Machine-learning estimates, not calculations

According to ML-estimated r2SCAN+rVV10, Tc(0001) (P63/mmc)/K2Te(111) (Fm-3m) (remark: this method failed a lab check: work of separation) has a work of separation per unit area of 0.9 J/m2.

At the ML-estimated r2SCAN+rVV10 level, LaTaO4(100) (P21/c)/AlGaN2(100) (Pmc21) [wurtzite (11-20)] shows a work of separation per unit area of 1.4 J/m2.

At the ML-estimated r2SCAN+rVV10 level, Ti(0001) (P63/mmc)/LaZn5(0001) (P6/mmm) shows a work of separation per unit area of 3.6 J/m2.

According to ML-estimated r2SCAN+rVV10, Ir2Si(100) (Pnma)/Ta2B(101) (I4/mcm) has a work of separation per unit area of 6.4 J/m2.

According to ML-estimated r2SCAN+rVV10, CuInTe2(103) (I-42d)/ZnCl2(100) (Pna21) has a work of separation per unit area of 0.5 J/m2.

At the ML-estimated r2SCAN+rVV10 level, PtGe(011) (Pnma)/Mo3Ga(111) (Pm-3n) shows a work of separation per unit area of 3.8 J/m2.

At the ML-estimated r2SCAN+rVV10 level, the La(111)/polar orthorhombic hafnia-type HfO2(110) interface (remark: this method failed a lab check: a work of adhesion's change between two substrates) shows an interface separation energy of 1.8 J/m2.

At the ML-estimated r2SCAN+rVV10 level, ZrTe5(021) (Cmcm)/Ti(0001) (P63/mmc) shows a work of separation per unit area of 2.5 J/m2.

According to ML-estimated r2SCAN+rVV10, Y2BiO2(103) (I4/mmm)/LuNbO4(010) (C2/c) (remark: this method failed a lab check: work of separation) has a work of separation per unit area of 1 J/m2.

According to ML-estimated r2SCAN+rVV10, CsHgF3(100) (Pm-3m)/MgAl2Se4(0001) (R-3m) has a work of separation per unit area of 0.4 J/m2.

At the ML-estimated r2SCAN+rVV10 level, TiNiSn(110) (F-43m)/ZnGa2O4(110) (Fd-3m) shows a work of separation per unit area of 2.5 J/m2.

At the ML-estimated r2SCAN+rVV10 level, Fm-3m CaO(100) on P21/c Ag2SiS3(001) shows a work of separation per unit area of 0.7 J/m2.

At the ML-estimated r2SCAN+rVV10 level, R-3m AgInO2(01-12) on P4/nmm BaHBr(001) shows a work of separation per unit area of 0.5 J/m2.

At the ML-estimated r2SCAN+rVV10 level, P6/mmm ThNi2(0001) on Pm-3m ThRh3(100) shows a work of separation per unit area of 4.7 J/m2.

At the ML-estimated r2SCAN+rVV10 level, NbGe2(10-10) (P6222)/YB2(11-20) (P6/mmm) shows a work of separation per unit area of 3.1 J/m2.

At the ML-estimated r2SCAN+rVV10 level, K2S3(110) (Cmc21)/As2Te3(001) (C2/m) shows a work of separation per unit area of 0.3 J/m2.

According to ML-estimated r2SCAN+rVV10, Cu(110) (Fm-3m)/V(111) (Im-3m) has a work of separation per unit area of 4.4 J/m2.

At the ML-estimated r2SCAN+rVV10 level, Nb3B4(101) (Immm)/Ir(100) (Fm-3m) shows a work of separation per unit area of 5.8 J/m2.

According to ML-estimated r2SCAN+rVV10, P63/mmc LaSeF(10-10) on Fm-3m NaCl(100) has a work of separation per unit area of 0.2 J/m2.

According to ML-estimated r2SCAN+rVV10, P4/mmm MnAl(001) on P4/nmm LaCuOS(001) (remark: this method failed a lab check: work of separation) has a work of separation per unit area of 2.4 J/m2.

According to ML-estimated r2SCAN+rVV10, NiSb(10-10) (P63/mmc)/AgScO2(01-12) (R-3m) (remark: this method failed a lab check: work of separation) has a work of separation per unit area of 0.6 J/m2.

At the ML-estimated r2SCAN+rVV10 level, MoS2(0001) (R3m)/InSe(0001) (P-6m2) shows a work of separation per unit area of 0.3 J/m2.

According to ML-estimated r2SCAN+rVV10, RuB2(001) (Pmmn)/ZnS(110) (F-43m) (remark: this method failed a lab check: work of separation) has a work of separation per unit area of 1.5 J/m2.

At the ML-estimated r2SCAN+rVV10 level, Pm-3m LaCd(110) on P4/nmm ZrSiS(001) shows a work of separation per unit area of 1.4 J/m2.

At the ML-estimated r2SCAN+rVV10 level, TlBiS2(10-14) (R-3m)/Ga2O3(100) (C2/m) shows a work of separation per unit area of 0.6 J/m2.

According to ML-estimated r2SCAN+rVV10, CaAgAs(10-10) (P-62m)/Bi2O2Se(101) (I4/mmm) has a work of separation per unit area of 1 J/m2.

At the ML-estimated r2SCAN+rVV10 level, KZnF3(110) (Pm-3m)/CaIn2P2(10-10) (P63/mmc) shows a work of separation per unit area of 0.5 J/m2.

According to ML-estimated r2SCAN+rVV10, CoSn(0001) (P6/mmm)/MoTe2(0001) (P63/mmc) (remark: this method failed a lab check: work of separation) has a work of separation per unit area of 1.2 J/m2.

According to ML-estimated r2SCAN+rVV10, Co2Al9(101) (P21/c)/HgCdO2(100) (C2/m) (remark: this method failed a lab check: work of separation) has a work of separation per unit area of 2.5 J/m2.

At the ML-estimated r2SCAN+rVV10 level, GdSb(100) (Fm-3m)/Zn(0001) (P63/mmc) shows a work of separation per unit area of 1.2 J/m2.

According to ML-estimated r2SCAN+rVV10, Ti2AlN(0001) (P63/mmc)/TiAl3(001) (I4/mmm) has a work of separation per unit area of 4.5 J/m2.

At the ML-estimated r2SCAN+rVV10 level, TiSi(110) (Pnma)/BaGeF6(01-12) (R-3m) (remark: this method failed a lab check: work of separation) shows a work of separation per unit area of 1 J/m2.